| Compound | Space group | Case | Theory | Remark | Result |
|---|---|---|---|---|---|
| BaHg4S5 | I-4m2 | - | ML-DFT (r2SCAN) | - | electronic permittivity 7.97 |
| Pt(111)/monoclinic Ag₂GeS₃(010) | - | - | ML-r²SCAN+rVV10 with HSE06 band edges | this method failed a lab check | electron barrier 0.58 eV |
| Co₆₅Mo₃₅ metallic glass | - | - | ML-DFT (r2SCAN) | a learned potential made the glass | density 9.53 g/cm³ |
| AgScO₂(01-12)/ZnCr₂O₄(100) junction | - | - | ML-r²SCAN+rVV10 with HSE06 band edges | - | valence offset (film less substrate) 0.30 eV |
| BiBr₂ bilayer | - | - | ML-r²SCAN+rVV10 | this method failed a lab check | work of separation 0.189 J/m² |
| Ba2InNbO6 | Fm-3m | Ti on O's site | ML-hybrid DFT (HSE06) | further charges may be stable | transition level above valence band (+1/0) 3.63 eV |
| ZnCd₂Te₃ | Cc | - | ML-r²SCAN+rVV10 | - | mean electron mass 0.104 electron masses |
| P21/m Ir4Si5(001) on Fm-3m K2S(110) | - | - | ML-r²SCAN+rVV10 with HSE06 band edges | this method failed a lab check | electron barrier 0.78 eV |
| BaSrCe₂O₆ | Pmc2₁ | (120)-oriented surface | ML-DFT (r2SCAN) | - | surface energy 0.93 J/m² |
| Rb2H4TeO6 | C2/c | - | ML-r²SCANh | without LO-TO splitting | top optical phonon 3315 cm⁻¹ |
| monolayer PdS₂/RhTe₂ interface | - | - | ML-r²SCAN+rVV10 with HSE06 band edges | this method failed a lab check | electron barrier 0.96 eV |
| Zn₃BeTe₄ | P-43m | nitrogen on the tellurium site (N_Te) | ML-hybrid DFT (HSE06) | further charges may be stable | transition level above valence band (0/-1) 0.10 eV |
| ZrSi2N4 | P21 | at 300 K | ML-DFT (r2SCAN) | - | isotopically pure lattice thermal conductivity 15.2 W/(m K) |
| Ga₄Ni₃TePd₃Se | P-3m1 | - | ML-DFT (r2SCAN) | - | energy of formation -0.42 eV per atom |
| BeSi₃As₂ | I-4m2 | - | ML-DFT (r2SCAN) | - | static permittivity 11.3 |
| SrMgZn₁₀ | Pmmm | - | ML-DFT (r2SCAN) | - | energy of formation -0.14 eV per atom |
| monolayer α-In₂Se₃ (octahedral In down)/TaS₂ interface | - | - | ML-r²SCAN+rVV10 | - | unrelaxed work of separation 0.26 J/m² |
| MgSi₃ on top of Al₂O₃ | - | - | ML-DFT (r2SCAN) | a learned potential made the glass; this method failed a lab check | effective work function 3.57 eV |
| Na₂SiN₂ | R-3 | - | ML-DFT (r2SCAN) | without LO-TO splitting | top optical phonon 985 cm⁻¹ |
| Ga₄GeSb₂Te | I-42m | (001)-oriented surface | ML-RPBE | - | adsorption energy of H by RPBE 0.39 eV |
| CsGdGa₃Se₂S₄ | P3 | - | ML-r²SCAN+rVV10 | - | mean electron mass 0.81 electron masses |
| CeRhZn2 | Cmcm | (010) surface | ML-DFT (r2SCAN) | - | work function 2.74 eV |
| CaCu₂SnSe₄ | I-4 | - | ML-r²SCAN+rVV10 | - | mean electron mass 0.144 electron masses |
| NbGa₃/InAlAs₂(001) contact | - | - | ML-r²SCAN with HSE06 band edges | this method failed a lab check | electron barrier 0.51 eV |